Machine-learned estimates follow: all values approximate what the named method would give, and none is a calculation or measurement. Some random noise has been added.

[ML-predicted DFT (r2SCAN)] The relaxed adhesion energy (work per area to split the interface, minimized over which surface keeps the impurity) for rhombohedral MoB2-type MoB2(10-14) coated with In(101), with 3.2 atoms of F per square nanometre at the boundary (remark: not checked against measurements) is 0.96 J/m^2.
The ML-predicted DFT (r2SCAN) result for the separation energy per unit area (after relaxation, impurity kept on the side that minimizes the energy) of a layer of Mo(110) on a substrate of Ga2O3(100) (β-gallia type) with F at 0.90 monolayer coverage sandwiched between them (remark: not checked against measurements) is about 0.4 J/m^2.
Modelling TiN(001) bonded to Hf-terminated orthorhombic perovskite-type SrHfO3(101) with 1.1e15 N atoms per square centimetre in between (remark: this method failed a lab check: a work of adhesion's change between two substrates) with ML-predicted r2SCAN+rVV10, one finds that the relaxed adhesion energy (work per area to split the interface, minimized over which surface keeps the impurity) is about 0.3 J/m^2.
At the ML-predicted DFT (r2SCAN) level, the separation energy per unit area (after relaxation, impurity kept on the side that minimizes the energy) for Co(0001) on rock salt-type LiF(001) with 12.7 atoms/nm² of N between them (remark: not checked against measurements) is 0.18 J/m^2.
System: Zr-terminated aluminium diboride-type ZrB2(0001) coated with Fe(110), with 3.8 F atoms per square nanometre at the boundary (remark: this method has passed no lab check, and failed one on pairs that react); functional: ML-predicted r2SCAN+rVV10; relaxed work of separation (cost per unit area of detaching the film, with the impurity on the more favourable face): 2.7 J/m^2.
At the ML-predicted r2SCAN+rVV10 level, the film-substrate work of separation (including relaxation, with the impurity remaining on the surface where it is more stable) for the Ru(0001)/rhombohedral perovskite-type LaAlO3(10-10) interface after the addition of 7.9 atoms of S per square nanometre (remark: this method failed a lab check: a work of adhesion's change between two substrates) is about 0.72 J/m^2.
For the impurity-modified work of separation of the interface between Sb(0001) and Si-terminated W5Si3-type W5Si3(110) containing 13.4 atoms/nm² of F (remark: this method has passed no lab check, and failed one on pairs that react), ML-predicted r2SCAN+rVV10 yields 0.54 J/m^2.
With ML-predicted r2SCAN+rVV10, the impurity-modified work of separation for the AgMg(110)/CuAl2-type W2B(101) interface with S at 0.31 monolayer coverage (remark: this method has passed no lab check, and failed one on pairs that react) is 1.7 J/m^2.
The ML-predicted r2SCAN+rVV10 result for the interfacial work of separation of the Li(110)/ζ-Fe2N-type Mo2C(111) interface with H at an areal density of 4.1 nm^-2 (remark: this method has passed no lab check, and failed one on pairs that react) is 2.5 J/m^2.
For a system consisting of the Cu(001)/C40-type TaSi2(0001) interface with N impurities at 1.3e15 cm⁻² (remark: this method has passed no lab check, and failed one on pairs that react), the ML-predicted r2SCAN+rVV10 relaxed film-substrate work of separation is 1.8 J/m^2.
If you need the work of separation (relaxed, with the impurity staying on whichever surface gives the lower energy) for Ni(001) bonded to matlockite-type BiOCl(001) with S at a coverage of 1/2 ML in between (remark: not checked against measurements), ML-predicted DFT (r2SCAN) gives 0.1 J/m^2.
As for RuAl(110) on β-YF3-type YF3(001) with an amount of F equivalent to 1/2 ML where the two meet (remark: this method failed a lab check: a work of adhesion's change between two substrates), the film-substrate work of separation (including relaxation, with the impurity remaining on the surface where it is more stable) with ML-predicted r2SCAN+rVV10 comes out at 0.6 J/m^2.
The value we adopt for the ML-predicted DFT (r2SCAN) relaxed work of adhesion of Ru(0001) on HfO2(-111) (baddeleyite type) with 0.57 ML of Cl between them (remark: not checked against measurements) is 0.09 J/m^2.
We consider an overlayer of Ti(0001) on Ga-terminated 211 MAX-type Ti2GaC(0001) with F at 1.14 monolayer coverage at the buried interface (remark: not checked against measurements), for which the ML-predicted DFT (r2SCAN) work of adhesion (energy per area to part the interface into relaxed surfaces, leaving the impurity where the energy is lower) is 0.0 J/m^2.
In the ML-predicted DFT (r2SCAN) description of Au(111) on rutile-type IrO2(110) with 1.07 ML of B where the two meet (remark: not checked against measurements), the work of separation (relaxed separated slabs minus the joined interface, per unit area, with the impurity on its preferred side) is 1.4 J/m^2.
ML-predicted r2SCAN+rVV10 relaxed adhesion energy (work per area to split the interface, minimized over which surface keeps the impurity) for B-terminated aluminium diboride-type ZrB2(0001) covered first with Ti at a coverage of 0.46 ML and then with Ru(0001) (remark: this method has passed no lab check, and failed one on pairs that react): about 5.06 J/m^2.
Question: For W(110) on SiO2(0001) (quartz type) with 3.6e14 Cr atoms per square centimetre trapped beneath the film (remark: this method failed a lab check: a work of adhesion's change between two substrates), what is the relaxed separation work in ML-predicted r2SCAN+rVV10? Answer: 0.8 J/m^2.
